A fitted model's guesses for materials that may not exist (not first-principles results):

ML-r2SCAN+rVV10 with HSE06 band edges gives P4/nmm CaHCl(001) on P4/nmm TmOI(001) (remark: 4f levels left out) a valence offset (film less substrate) of -0.68 eV.

ML-DFT-r2SCAN gives ZrSc$_3$Ge$_8$IrRu$_3$ (space group Pmm2, #25) a shear modulus of 67 GPa.

ML-r2SCAN+rVV10 gives a-Hf$_{0.55}$Zr$_{0.26}$Ta$_{0.19}$O$_{2.095}$ (remark: a learned potential made the glass) a Young's modulus of 137 GPa.

ML-r2SCAN+U predicts that InNiAgF$_6$ (space group P$\bar{3}$1c, #163) (300 K) has an isotopically pure lattice thermal conductivity of 1.53 W/(m K).

ML-r2SCAN+rVV10 gives amorphous Al33Zr24Ti24Ta19 oxide (remark: a learned potential made the glass) a Young's modulus of 128 GPa.

ML-DFT-r2SCAN predicts that an isolated Y solute atom in body-centered cubic Ta has a heat of solution from its element of 2.10 eV.

ML-r2SCAN+U gives LiCrAl2O5(OH) (space group Pmna) a shear modulus of 101 GPa.

ML-r2SCAN+rVV10 predicts that F-43m ZnS(110) on I-4 ZnIn2Se4(001), fit 2 (remark: this method failed a lab check) has a work of separation of 0.50 J/m².

ML-DFT-HSE06 predicts that a (101)-oriented KRbS surface (space group P4/nmm, #129) (from the bulk band edges) has an ionization energy of 3.38 eV.

ML-r2SCAN+rVV10 gives Mn$_3$Te$_4$ in bilayer form (remark: this method failed a lab check) a work of separation of 0.505 J/m².

ML-DFT-HSE06 predicts that CsNaCuP2O7 (space group P21/c) has a predicted band gap of 4.22 eV.

ML-DFT-r2SCAN gives a (0001)-oriented ScHgIO$_6$ surface (space group P312, #149) a surface energy of 0.59 J/m².